Machine-learning estimates:

Calculations on Al at the Sn position ($\mathrm{Al_{Sn}}$) in SnGeO$_4$ in I4$_1$md, no. 109 (in the growth that favours it most) with ML-r²SCAN with HSE06 band edges (remark: further charges may be stable) yield an energy of defect formation with the Fermi level at the gap centre of 0.85 eV.
With ML-r2SCAN meta-GGA, we obtain for Sc$_2$AsH$_2$I in P$\bar{3}$m1, no. 164 a hole eff. mass of 0.272 m_0.
With ML-r2SCAN meta-GGA, we obtain for Mg in Mo at 400 K an intergranular segregation free energy of -0.58 eV.
With ML-r2SCAN meta-GGA, we obtain for Ge as a dilute alloying solute in Mn in I$\bar{4}$3m, no. 217 an impurity solution energy relative to its pure element of -0.69 eV.
With an ML model of the study of adsorption in HSE06+D4 (starting from r²SCAN's structures), we obtain for a Sc$_4$TaN$_5$(310) slab in I4/m, no. 87 a ΔE_O* (HSE06+D4) of -0.90 eV.
With ML-r2SCAN meta-GGA, we obtain for paired Ni-on-In and In-on-Ni antisites in In$_3$Ni$_3$Ba in Pmmn, no. 59 (charge: 0) a formation energy of a pair of neighbouring anti-site defects of 1.30 eV.
Calculations on Ag(111) on V$_2$C(110) with ML-r²SCAN+rVV10 (remark: this method failed a lab check) yield an ideal work of separation (W$_{sep}$) of 2.54 J/m².
Calculations on an amorphous Ge$_{0.9}$Al$_{0.1}$O$_{1.95}$/GaN stack with ML-r²SCAN with hybrid band edges (remark: a learned potential made the glass; this method failed a lab check) yield a ΔE$_c$ (insulator minus the semiconductor) of 1.10 eV.
With ML-r²SCAN+rVV10, we obtain for a Sc$_{17}$Te$_4$As$_6$Se$_3$(10$\bar{1}$0) slab in P$\bar{6}$, no. 174 a surface energy γ of 0.97 J/m².
With ML-r²SCAN+rVV10, we obtain for rhombohedral BaSiF$_6$(10$\bar{1}$0) on a body-centered cubic Mo(100) substrate, fit 4 (remark: this method failed a lab check) a separation work of 0.75 J/m².
Calculations on the In$_x$Ga$_{1-x}$As (x = 0.25)/Zn$_{0.75}$Mg$_{0.25}$S$_{0.1875}$Se$_{0.8125}$ interface, coherently strained to (001)-oriented AlAs$_{0.9375}$P$_{0.0625}$ with ML-HSE06+SOC (remark: this method failed a lab check) yield a barrier height for electrons going from the first layer to the second layer of 0.41 eV.
With ML-r2SCAN meta-GGA, we obtain for a TaRh$_3$/6H-SiC(0001) Schottky junction an interfacial energy of 0.93 J/m².
Calculations on R-3 MgTiO3(01-12) on P42/nmc HfO2(001) with ML-r²SCAN+rVV10 with HSE06 band edges yield a barrier height for holes going from the film to the substrate of 0.16 eV.
With an ML model of a dielectric-dependent hybrid+SOC, we obtain for BaSnO3/SrZr0.5Hf0.5O3 on Ba0.5Pb0.5SnO3(001) (remark: this method failed a lab check) a barrier height for electrons going from the first layer to the second layer of 3.06 eV.
With ML-r2SCAN meta-GGA, we obtain for a BiNb$_6$Sb(100) slab in Fmmm, no. 69 a WF of 4.06 eV.
Calculations on NiW$_3$Ti$_4$ in Pmmm, no. 47 with ML-r2SCAN meta-GGA yield a free-carrier plasma frequency of 4.99 eV.